C2/m Ta2Te3(20-1) on I4/mmm Ca4Sb2O(001) by ML-r2SCAN+rVV10 with HSE06 band edges (remark: this method failed a lab check) => φBn 1.4 eV
In2O3(01−12) (corundum type) with a Mg(0001) overlayer by ML-r2SCAN+rVV10 with HSE06 band edges => φBn -0.7 eV
hexaborane(10) (C2/m) by ML-HSE06 => estimated bandgap energy 6.0 eV
In0.625Al0.375As/In0.25Al0.75As0.75Sb0.25 on InP(001) by ML-HSE06 with spin–orbit coupling (remark: this method failed a lab check) => CBO (In0.25Al0.75As0.75Sb0.25 − In0.625Al0.375As) 0.6 eV
(01-1) Au8Li3 surface (P-1) by ML-r2SCAN => surface energy per unit area 0.8 J m-2
non-crystalline 50WO3·45SiO2·5TiO2 by ML-r2SCAN (remark: a learned potential made the glass) => low-frequency dielectric constant 7.0
Al3B2Cu2Sr5W2 (Amm2) by ML-PBEsol => formation enthalpy -0.1 eV per atom
Si(001)/RhSn interface, with interfacial Te by ML-r2SCAN => interface energy E_int 0.5 J m-2
ScPdSb(100) deposited on Li2AgSb(110) by ML-r2SCAN+rVV10 (remark: this method failed a lab check) => work of separation 1.5 J m-2
ordered Ga0.5Al1.5Te3 (P1), V_Te, growth conditions most conducive to defect formation by ML-r2SCAN+rVV10 with HSE06 band edges (remark: further charges may be stable) => formation energy for EF in the middle of the band gap 1.8 eV
P21/c Pb2O3(100) on R-3c Al6Ge5(11-20) by ML-r2SCAN+rVV10 with HSE06 band edges => VBO (Pb2O3 − Al6Ge5) -1.4 eV
1L-SnS/Ru(10-11) interface by ML-r2SCAN+rVV10 => unrelaxed interfacial cleavage energy 3.2 J m-2
ZrS bilayer by ML-r2SCAN+rVV10 (remark: this method failed a lab check) => work of separation 0.48 J m-2
(211) L21 NbNi2Sn surface by ML-r2SCAN => work function φ 4.4 eV
Si1−xGex (x = 0.09375)/Sr, coherently strained to (110)-oriented Si0.5Ge0.5 by ML-HSE06 with spin–orbit coupling (remark: this method failed a lab check) => CBO (Sr − Si0.90625Ge0.09375) 0.1 eV
Li4P2Zn (Cc) by ML-r2SCAN+rVV10 => bulk elastic modulus 52 GPa
amorphous C87N10Si3 at 2.672 g/cm³ by ML-r2SCAN+rVV10 (remark: a learned potential made the glass) => tensile modulus 392 GPa
scandium orthoborate (R-3c) by ML-r2SCAN => estimated bandgap energy 4.9 eV
(31-2) AsBa6Br3S2 surface (C2/m) by ML-r2SCAN+rVV10 => surface energy per unit area 0.4 J m-2
Pm-3m BaNbO3(100) on P-421m BaS3(100) by ML-r2SCAN+rVV10 (remark: this method failed a lab check) => work of separation 1.6 J m-2
amorphous Sc47Si39La14 oxide by an ML model of a learned potential => density (d) 3.7 g/cm^3
orthorhombic perovskite-type NaTaO3(001) with a Ba(110) overlayer by ML-r2SCAN+rVV10 with HSE06 band edges => φBn -0.1 eV
Sc2FeN3 (Immm) by ML-r2SCAN => estimated bandgap energy 0.1 eV
SrGa (Cmcm), Sr and Ga on each other's sites, charge: 0 by ML-r2SCAN => E_f (close antisite pair) 2.7 eV
InxGa1−xN (x = 0.125)/InxAl1−xN (x = 0.1875), coherently strained to (10−10)-oriented In0.3125Al0.6875N by ML-HSE06 with spin–orbit coupling (remark: this method failed a lab check) => CBO (In0.1875Al0.8125N − In0.125Ga0.875N) 0.6 eV
K4Rb8Bi2SbAs (P-6m2), (11-20) surface by an ML model of the study of adsorption in HSE06 (starting from r2SCAN+rVV10's structures) => HSE06 adsorption energy of S -1.6 eV
Ga3N4Y (Cmc21), neutral V_N, N-rich chemical potentials by ML-PBEsol => formation energy E_f 2.5 eV
Fe (P63/mmc), dilute Mn solute by ML-r2SCAN => dissolution energy from the elemental solute 0.2 eV
(11-20) scandium oxide bromide surface (R3m) by ML-r2SCAN+rVV10 => surface energy per unit area 0.8 J m-2
In0.875Ga0.125As0.4375P0.5625/InxGa1−xAs (x = 0.75), coherently strained to (001)-oriented AlAs0.75Sb0.25 by ML-HSE06 with spin–orbit coupling (remark: this method failed a lab check) => CBO (In0.75Ga0.25As − In0.875Ga0.125As0.4375P0.5625) -0.2 eV
H5KN3O4PSSi2 (P-1), neutral V_H, H-rich chemical potentials by ML-r2SCAN+rVV10 => formation energy E_f 2.4 eV
AlGaN2(000-1)/HfMo2 interface by ML-r2SCAN with HSE06 band edges (remark: this method failed a lab check) => φBn 1.2 eV